Estimates for ideal, clean interfaces

* film of trigonal barium zincate (0001) on monoclinic manganese phosphorus trisulfide (001): estimated r²SCAN+rVV10 work of separation 0.45 J/m²